ML estimates for possibly hypothetical materials (not calculations):

ML-HSE06 run on Cs2PuCl6 (cesium hexachloroplutonate(IV)) [Fm-3m, #225] finished: predicted band gap = 2.89 eV
ML-r2SCAN run on Pd4InBi7 [P-43m, #215] finished: shear modulus = 16.6 GPa
ML-r2SCAN run on YVGa4SiRu6 [P-3m1, #164] finished: plasma frequency = 3.03 eV
ML-r2SCAN run on fcc elemental gallium, dilute Sn impurity finished: heat of solution from its element = 0.76 eV
ML-r2SCAN run on Ca4Tl7Si2Sn4 [P321, #150] finished: shear modulus = 15.1 GPa
ML-HSE06 run on RbLaF4 [Pnma, #62] (remark: without LO-TO splitting) finished: top optical phonon = 407 cm⁻¹
ML-r²SCAN+rVV10 with HSE06 band edges run on orthorhombic SrSnO3(010) with a tetragonal PbClF(001) overlayer finished: valence offset (film less substrate) = -0.85 eV
ML-r²SCAN+rVV10 run on γ′-Cu3Al(001) on a cubic InSb(110) substrate (remark: this method failed a lab check) finished: work of separation = 1.28 J/m²
ML-r²SCAN+rVV10 run on Bi2Ge2S7 [P1, #1] (remark: without LO-TO splitting) finished: top optical phonon = 420 cm⁻¹
ML-r2SCAN run on La2YAg6 [P6/mmm, #191] finished: bulk modulus = 65 GPa
ML-r²SCAN+rVV10 run on amorphous Ge41La42Si17 (remark: a learned potential made the glass) finished: density = 5.99 g/cm³
ML-HSE06 run on Zn3Si7Ge2P14 [Cc, #9], P_{i} (remark: further charges may be stable) finished: transition level above valence band (+1/0) = 0.89 eV
ML-r2SCAN run on Y2NiMg [P21/m, #11] finished: plasma frequency = 2.84 eV
ML-r²SCAN+rVV10 run on YbHgMg2P2 [P-3m1, #164] finished: energy of formation = -0.81 eV per atom
ML-r²SCAN with HSE06 band edges run on ErAu2 on a SiGe(001) substrate (remark: this method failed a lab check; 4f levels left out) finished: electron barrier = 0.41 eV
ML-r²SCAN with hybrid band edges run on a-Ti0.6Ta0.4O1.89N0.21–GaP interface (remark: a learned potential made the glass; this method failed a lab check) finished: electron barrier = 0.15 eV